C12H10N2S2 in P2_1 / ML-r2SCAN+rVV10 / mean electron mass: 4.3 electron masses
BiPO4 in C222_1 / ML-HSE06 with spin-orbit coupling where it matters, over all directions / mean electron mass: 0.91 electron masses
LiGa(CN2)2 in Pbcn / ML-r²SCAN / mean electron mass: 0.95 electron masses
Mg3HfO5 in P-1 / ML-r²SCAN / mean electron mass: 0.55 electron masses
Zn4Ni5Se3O18 in C2/c / ML-r2SCAN+U / mean electron mass: 0.38 electron masses
Rb2CsTlCl6 in P21/c / ML-r2SCAN+rVV10 / mean electron mass: 1.37 electron masses
C30H15BrN9 in P1 / ML-r2SCAN+rVV10 / mean electron mass: 5.0 electron masses
Rb2NiO2 in C2/m / ML-r²SCAN / mean electron mass: 13.8 electron masses